Gd2O2(O2) (Immm) was studied in ML-r2SCAN, where its equivalent Debye temperature for the first phonon frequency moment equals 593 K.

triclinic La₄Ru₂In (P1) was studied in ML-r2SCAN, where its equivalent Debye temperature for the first phonon frequency moment equals 172 K.

Within ML-r2SCAN, BaTiAl2Cd3S9 (R3) is found to have an equivalent Debye temperature for the first phonon frequency moment of 399 K.

Within ML-r2SCAN, PdGaTeO6 (C2/c) is found to have an equivalent Debye temperature for the first phonon frequency moment of 750 K.

orthorhombic Be₈Si₇GeN₁₆ (Pmmn) was studied in ML-r2SCAN, where its equivalent Debye temperature for the first phonon frequency moment equals 1195 K.

Within ML-r2SCAN+U, monoclinic La₂GaVO₆ (P2₁/c) is found to have an equivalent Debye temperature for the first phonon frequency moment of 607 K.

Within ML-r2SCAN+rVV10, tetragonal RbMnAs (P4/nmm) is found to have an equivalent Debye temperature for the first phonon frequency moment of 248 K.

Within ML-r2SCAN, hexagonal HfZn₂ (P6₃/mmc) is found to have an equivalent Debye temperature for the first phonon frequency moment of 277 K.

Within ML-r2SCAN, tetragonal Fe₈Ru (I4/mmm) is found to have an equivalent Debye temperature for the first phonon frequency moment of 401 K.

Within ML-r2SCAN, Ba9Na2Np3AgO18 (P-6c2) is found to have an equivalent Debye temperature for the first phonon frequency moment of 444 K.

Within ML-r2SCAN, monoclinic NdIn₃S₆ (P2₁/m) is found to have an equivalent Debye temperature for the first phonon frequency moment of 350 K.

Within ML-r2SCAN, ScC5 (Immm) is found to have an equivalent Debye temperature for the first phonon frequency moment of 1300 K.

Within ML-r2SCAN+rVV10, rhombohedral MnTl₃Se₈ (R3̄m) is found to have an equivalent Debye temperature for the first phonon frequency moment of 227 K.

Within ML-r2SCAN, orthorhombic BaLi₂TiS₄ (I222) is found to have an equivalent Debye temperature for the first phonon frequency moment of 426 K.

orthorhombic Sc₃PtC (Imma) was studied in ML-r2SCAN, where its equivalent Debye temperature for the first phonon frequency moment equals 448 K.

tetragonal BaSrGe₃O₈ (P4cc) was studied in ML-r2SCAN+U, where its equivalent Debye temperature for the first phonon frequency moment equals 702 K.